A fitted model's guesses for possibly hypothetical materials

bilayer Sb2S2O / ML-r²SCAN+rVV10 (remark: this method failed a lab check) / interfacial work of separation 0.35 J/m2
two-layer SnMgP2Se6 slab / ML-r²SCAN+rVV10 (remark: this method failed a lab check) / interfacial work of separation 0.25 J/m2